Output of a DFT surrogate for known or invented materials (not first-principles results)

According to ML-r2SCAN+rVV10, tetragonal KDy2AgS4 (space group I41/a) (remark: 4f levels left out) has a predicted energy band gap of 1.86 eV.
According to ML-r2SCAN, BaAl2Si2O8 (space group P21/c) has a predicted energy band gap of 5.59 eV.
At the ML-r2SCAN level, Mo5Al22 (space group Fdd2) shows a predicted energy band gap of 0.00 eV.
At the ML-r2SCAN level, monoclinic Re2RuSi2 (space group C2/m) shows a predicted energy band gap of 0.00 eV.